Properties predicted by machine learning for known or invented materials (not first-principles results)

According to ML-r2SCAN, the (0001) face of calcium chromium fluoride CaCrF6 in R-3 (from the bulk band edges) has an E_vac − E_VBM of 8.73 eV. According to ML-HSE06, the (01-11) face of copper rhenium chloride Cu2ReCl6 in P-3 (from the bulk band edges) has an E_vac − E_VBM of 6.86 eV.